Crystal  Symmetry  Method  Result
AlP/In0.0625Al0.3125Ga0.625As0.875P0.125 on InP(110)  -  ML-HSE06+SOC  estimated band gap of the second layer 0.98 eV
HfCoAl5  Pbca  ML-r²SCAN  bandwidth of hyperbolic dispersion 0.000 eV
Pd4CoSn  P4/mcc  ML-r²SCAN  largest magnetic moment from the spin density integrated over an atomic sphere 2.23 Bohr magnetons
tetragonal LiLaF$_{4}$  #88  ML-r2SCAN+SOC  spin splitting of the valence band 0.00 meV